Estimated by a model fitted to DFT

Calculations on a cubic Au(111)/cubic LaRh2(100) stack with estimated r2SCAN+rVV10 yield a W_sep of 2.83 J m-2. Calculations on Li(110) on top of SnO2(110) with estimated r2SCAN+rVV10 (remark: this method failed a lab check: a work of adhesion's change between two substrates) yield a W_sep of 2.66 J m-2.